Rough figures, taken from calculations and perturbed at random

C-type Y$_{2}$O$_{3}$, nitrogen-vacancy pair (N$_{O}$–V$_{O}$)
functional: approximate HSE06 hybrid DFT
remark: N_O–v_O(+6) has rearranged away from the named sites; N_O–v_O(+6) may not be converged; N_O–v_O(+5) may not be converged
transition level above valence band (+6/+5): 0.17 eV

wurtzite GaN, fluorine-manganese pair (F$_{N}$–Mn$_{Ga}$)
functional: approximate HSE06 hybrid DFT
transition level above valence band (+1/-1): 3.7 eV

HfZrO$_{4}$ [No. 7], tungsten-yttrium pair (W$_{Hf}$–Y$_{Hf}$), chemically ordered alloy
functional: approximate HSE06 hybrid DFT
transition level above valence band (0/-1): 4 eV

alpha-quartz SiO$_{2}$ [No. 154], aluminum-fluorine pair (Al$_{Si}$–F$_{O}$)
functional: approximate HSE06 hybrid DFT
transition level above valence band (0/-2): 6.45 eV

m-ZrO$_{2}$, magnesium-strontium pair (Mg$_{Zr}$–Sr$_{Zr}$)
functional: approximate HSE06 hybrid DFT
remark: the host may rearrange around Mg_Zr–Sr_Zr(-2)
transition level above valence band (-2/-4): 2.46 eV

monoclinic HfO$_{2}$, fluorine-indium pair (F$_{O}$–In$_{Hf}$)
functional: approximate HSE06 hybrid DFT
transition level above valence band (0/-2): 5.16 eV

hexagonal BN, boron-magnesium pair (B$_{N}$–Mg$_{B}$)
functional: approximate HSE06 hybrid DFT
remark: B_N–Mg_B(-3) has rearranged away from the named sites; B_N–Mg_B(-3) may not be converged
transition level above valence band (-1/-3): 5.28 eV

zinc-blende GaAs, nitrogen-tellurium pair (N$_{As}$–Te$_{As}$)
functional: approximate HSE06 hybrid DFT
remark: the host may rearrange around N_As–Te_As(-1); at or just beyond a band edge in HSE06
transition level above valence band (+1/-1): 1.19 eV

hexagonal La2O3 [P-3m1], N on O's site next to Sr on La's site
functional: approximate HSE06 hybrid DFT
remark: the host may rearrange around N_O–Sr_La(+4); N_O–Sr_La(+4) may not be converged
transition level above valence band (+4/+3): 0.97 eV

C [Fd-3m], Mg on C's site next to P on C's site
functional: approximate HSE06 hybrid DFT
transition level above valence band (0/-1): 2.82 eV

c-In$_{2}$O$_{3}$, molybdenum replacing indium
functional: approximate HSE06 hybrid DFT
transition level above valence band (+2/+1): 2.95 eV

diamond-cubic Ge [Fd-3m], N on Ge's site next to Sn on Ge's site
functional: approximate HSE06 hybrid DFT
transition level above valence band (+1/0): 0.45 eV

Cu2O [Pn-3m], Zn on Cu's site next to interstitial H
functional: approximate HSE06 hybrid DFT
transition level above valence band (+2/+1): 0.65 eV

CuAu-I ordered InGaAs$_{2}$ [No. 115], beryllium-vacancy pair (Be$_{Ga}$–V$_{In}$), chemically ordered alloy
functional: approximate HSE06 hybrid DFT
remark: Be_Ga–v_In(-3) can rearrange into a lower defect; Be_Ga–v_In can rearrange into a lower defect; at or just beyond a band edge in HSE06
transition level above valence band (-2/-3): 0.59 eV

2H-MoS$_{2}$, niobium-vacancy pair (Nb$_{Mo}$–V$_{S}$)
functional: approximate HSE06 hybrid DFT
transition level above valence band (-1/-2): 1.88 eV

rutile GeO$_{2}$ [No. 136], nitrogen replacing oxygen
functional: approximate HSE06 hybrid DFT
remark: N_O(+5) can rearrange into a lower defect; N_O(+5) may not be converged; the host may rearrange around N_O(+4); the host may rearrange around N_O(+5)
transition level above valence band (+5/+4): 0.41 eV